Surrogate-model predictions

With estimated HSE06, we obtain for Fe on Ga's site next to Na on Ga's site in wurtzite GaN [P63mc] an association energy for (Fe_Ga-Na_Ga)[+1] from Fe_Ga[0] + Na_Ga[+1] (positive means attraction) of 0.46 eV.
Calculations on a N interstitial defect neighboring a substitutional Al impurity at the Si site in α-quartz O2Si with estimated HSE06 yield an association energy for (Al_Si-N_i)[+2] from Al_Si[0] + N_i[+2] (positive means attraction) of 1.95 eV.